Crystal, Symmetry, Case, Theory, Remark, Result
AlMgCa3, "Pm-3m, no. 221", (110) slab, ML-r2SCAN meta-GGA, -, surface energy 0.64 J/m²
Mg3Mo2O11Te, "P-1, no. 2", -, ML-r2SCAN meta-GGA, -, bulk modulus 89 GPa
Al4Si3O12, "I-42d, no. 122", temperature: 300, ML-r2SCAN meta-GGA, -, mean lattice thermal conductivity with one isotope of each element at 300 K by the Boltzmann equation in r2SCAN 20.6 W/(m K)
Ga on 4H-SiC(0001), -, -, ML-r2SCAN meta-GGA, -, interface energy 1.47 J/m²
RbZn2GaS4, I-42m, Rb vacancy, ML-r²SCAN with HSE06 band edges, further charges may be stable, transition level above valence band (0/-1) 0.53 eV
InSc4SiN2, "P-6m2, no. 187", -, ML-r2SCAN meta-GGA, -, energy of formation -1.34 eV per atom
Ru(10-11)/BiCuS2(001) interface, -, -, ML-r²SCAN+rVV10 with HSE06 band edges, this method failed a lab check, electron barrier 0.10 eV
ZnGe2P2, "C2, no. 5", "germanium self-interstitial, at the allowed chemical potentials that minimize its formation energy", ML-r²SCAN+rVV10 with HSE06 band edges, further charges may be stable, formation energy with Fermi level in mid gap 3.11 eV
BiFrS2, Pnma, "(001) surface, from the bulk band edges", ML-r²SCAN+rVV10, -, ionization potential 5.15 eV
Li3N(10-10)/LaCuOSe(102), -, -, ML-r²SCAN+rVV10 with HSE06 band edges, -, valence offset (film less substrate) 0.16 eV
amorphous Si54Lu29La17 oxynitride with 17% N, -, -, ML-r²SCAN with HSE06's shift, a learned potential made the glass; this method failed a lab check, predicted Tauc gap 5.09 eV
Ga4HgAs4Se, "R3m, no. 160", -, ML-r²SCAN+rVV10, without LO-TO splitting, top optical phonon 282 cm⁻¹
Ga8TlSbAs8, "Cm, no. 8", -, ML-HSE06 with spin–orbit coupling, -, hole mass 0.36 m_e
AgCuGa2Te2Se2, C2, (31-1) surface, ML-r²SCAN+rVV10, -, surface energy 0.48 J/m²
K2Na2PMo3O12, "Cc, no. 9", (010) slab, ML-r2SCAN meta-GGA, -, ionization potential 3.94 eV
MgCu2GeTeSe3, "Cm, no. 8", (010) slab, ML-r2SCAN meta-GGA, -, ionization potential 5.36 eV
Be2Te3O8, C2/c, -, ML-r2SCAN meta-GGA, -, shear modulus 30.7 GPa
CuPdC, "P-1, no. 2", -, ML-r2SCAN meta-GGA, -, predicted band gap 0.00 eV
W2Zn2SrRa3O12, "R3m, no. 160", "vacancy on the strontium sublattice, at the allowed chemical potentials that minimize its formation energy", ML-r²SCAN with HSE06 band edges, further charges may be stable, formation energy with Fermi level in mid gap 1.34 eV
Hg2BeSe2Br2, C2, -, ML-r2SCAN meta-GGA, -, bulk modulus 20.5 GPa
cubic ZnS(110)/SrCN2(01-12), -, -, ML-r²SCAN+rVV10 with HSE06 band edges, -, valence offset (film less substrate) 0.71 eV
stack of two SBr2 monolayers, -, -, ML-r²SCAN+rVV10, this method failed a lab check, work of separation 0.210 J/m²
"a-ZnO–SnO2–Ga2O3 (73.4 mol% ZnO, 20.2 mol% SnO2, 6.4 mol% Ga2O3)", -, -, ML-r²SCAN+rVV10, a learned potential made the glass, Young's modulus 104 GPa
SrGe on BeTe(001), -, -, ML-r²SCAN with HSE06 band edges, this method failed a lab check, electron barrier 1.32 eV
CuAsO3F, "P-1, no. 2", -, ML-r2SCAN meta-GGA, -, hole mass 12.2 m_e
Si22B4H30BrN4Cl, "Pc, no. 7", -, ML-r²SCAN+rVV10, -, mean electron mass 2.37 electron masses
In3La9Li4Rb2K6F48, "Cm, no. 8", -, ML-r²SCAN+rVV10, -, energy of formation -3.77 eV per atom
Sn4Au4Y3, "Immm, no. 71", -, ML-r2SCAN meta-GGA, -, shear modulus 37.8 GPa
NiLu2GeO6, "P21/c, no. 14", -, ML-HSE06 hybrid DFT, without LO-TO splitting, top optical phonon 692 cm⁻¹
Nb3Te4, "P63/m, no. 176", "migration of the tellurium interstitial, path: the easiest", ML-r²SCAN on a learned potential's paths, -, migration barrier 0.46 eV
amorphous Sr58La42 oxynitride with 38% N, -, -, ML-r2SCAN meta-GGA, a learned potential made the glass, static dielectric constant 20.6
a-Si0.58W0.32B0.1O0.62N1.1, -, -, ML-r²SCAN with HSE06's shift, a learned potential made the glass; this method failed a lab check, predicted Tauc gap 3.33 eV